Machine-learning estimates, not calculations

{"compound": "zinc-blende GaP", "system": "Li at a site normally held by Ga next to one H atom in an interstitial position", "method": "ML-HSE06", "remark": "shallow levels aren't counted", "0/-1 level relative to the VBM [eV]": 0.15}
{"compound": "alpha-Al2O3", "space_group": "R-3c", "system": "Cl interstitial with Si substituting for Al as its nearest neighbour", "method": "ML-predicted HSE06", "remark": "shallow levels aren't counted", "transition level above valence band (0/-2) [eV]": 6.95}
{"compound": "zinc-blende InP", "space_group": "F-43m", "system": "Hf substituting for In and interstitial F on neighbouring sites", "method": "ML-HSE06", "remark": "shallow levels aren't counted", "thermodynamic charge transition level (+2/0) from the valence band [eV]": 0.04}
{"compound": "α-quartz SiO2", "system": "substitutional C on the Si site adjacent to the P-on-O substitution", "method": "surrogate HSE06", "remark": "shallow levels aren't counted", "transition level for 0/-1 relative to the VBM [eV]": 4.75}
{"compound": "rutile SnO2", "space_group": "P42/mnm", "system": "complex of P on the O site and Y in place of one Sn atom", "method": "ML-predicted HSE06", "remark": "shallow levels aren't counted", "(+4/+2) level measured from the valence band maximum [eV]": 1.61}
{"compound": "bulk 2H-WS2", "system": "substitutional Ga on the W sublattice next to a missing S atom", "method": "ML-HSE06", "remark": "shallow levels aren't counted", "position of the 0/-1 level above the VBM [eV]": 0.56}
{"compound": "bulk hexagonal BN", "system": "In on B's site next to N on B's site", "method": "estimated HSE06", "remark": "shallow levels aren't counted", "thermodynamic 0/-1 level above the valence band [eV]": 4.46}
{"compound": "baddeleyite-type HfO2", "system": "vacancy of O next to interstitial Hf", "method": "estimated HSE06", "remark": "shallow levels aren't counted", "+6/+4 thermodynamic level (from VBM) [eV]": 2.46}
{"compound": "Hf0.5Zr0.5O2 in hafnia's polar orthorhombic form, with Hf and Zr in alternate (001) planes", "system": "1NN complex of a single K atom replacing Zr with an interstitial N atom", "method": "ML-estimated HSE06", "remark": "shallow levels aren't counted", "thermodynamic charge transition level (+2/0) from the valence band [eV]": 1.44}
{"compound": "bixbyite In2O3", "system": "single W atom replacing In with the O vacancy as its nearest neighbour", "method": "estimated HSE06", "remark": "shallow levels aren't counted", "ε(+3/+2) above the valence band maximum [eV]": 2.29}
{"compound": "4H-SiC", "space_group": "P63mc", "system": "Li on Si's site next to Sn on Si's site", "method": "surrogate HSE06", "remark": "shallow levels aren't counted", "ε(+1/0) − E_V [eV]": 0.08}
{"compound": "monoclinic ZrO2", "system": "W on the Zr sublattice and Cl at a site normally held by O on neighbouring sites", "method": "ML-estimated HSE06", "remark": "shallow levels aren't counted", "-2/-3 thermodynamic level (from VBM) [eV]": 5.17}
{"compound": "alpha-quartz GeO2", "space_group": "P3121", "system": "single P atom replacing Ge adjacent to Mg occupying one Ge site", "method": "ML-predicted HSE06", "remark": "shallow levels aren't counted", "+1/0 level, VBM-referenced [eV]": 1.91}
{"compound": "bixbyite Y2O3", "system": "nearest-neighbor pair of a Cl atom at an interstitial site and F replacing an O atom", "method": "estimated HSE06", "remark": "shallow levels aren't counted", "energy of the 0/-2 transition above the valence band top [eV]": 5.32}
{"compound": "zinc-blende GaAs", "system": "Li interstitial as a nearest neighbour of a single Br atom replacing As", "method": "surrogate HSE06", "remark": "shallow levels aren't counted", "+1/-1 level, VBM-referenced [eV]": 1.34}
{"compound": "bulk 2H-WSe2", "system": "substitutional S on the Se sublattice next to a H interstitial", "method": "surrogate HSE06", "remark": "shallow levels aren't counted", "location of ε(+1/0) above the valence band edge [eV]": 1.34}
{"compound": "wurtzite GaN", "system": "first-neighbour pair formed by C on the Ga sublattice and substitutional Zr on the Ga site", "method": "ML-estimated HSE06", "remark": "shallow levels aren't counted", "thermodynamic charge transition level (+1/0) from the valence band [eV]": 2.98}
{"compound": "rhombohedral LaAlO3", "system": "first-neighbour pair formed by Fe at a site normally held by Al and B on the La sublattice", "method": "ML-predicted HSE06", "remark": "shallow levels aren't counted", "transition level above valence band (+2/+1) [eV]": 0.51}
{"compound": "bixbyite Sc2O3", "system": "Cu at a site normally held by Sc in the first coordination shell of a single Ga atom replacing Sc", "method": "estimated HSE06", "remark": "shallow levels aren't counted", "0/-1 thermodynamic level (from VBM) [eV]": 1.72}
{"compound": "cubic BAs", "space_group": "F-43m", "system": "C at a site normally held by As directly beside the Mn_i defect", "method": "ML-estimated HSE06", "remark": "shallow levels aren't counted", "transition level above valence band (0/-1) [eV]": 1.79}
{"compound": "rock-salt MgO", "system": "complex of Ge substituting for Mg and a Ti_Mg substitution", "method": "ML-estimated HSE06", "remark": "shallow levels aren't counted", "transition level above valence band (0/-1) [eV]": 5.82}
{"compound": "anatase TiO2", "system": "C at an interstitial site paired with the Be interstitial at nearest-neighbour distance", "method": "surrogate HSE06", "remark": "shallow levels aren't counted", "+1/0 ionization level above the VBM [eV]": 3.61}
{"compound": "wurtzite AlN", "system": "As_N-Zn_Al pair", "method": "estimated HSE06", "remark": "shallow levels aren't counted", "+1/0 level relative to the VBM [eV]": 1.41}
{"compound": "2H-MoS2", "system": "Cu at a site normally held by Mo next to Te occupying one S site", "method": "ML-estimated HSE06", "remark": "shallow levels aren't counted", "energy of the -1/-2 transition above the valence band top [eV]": 0.85}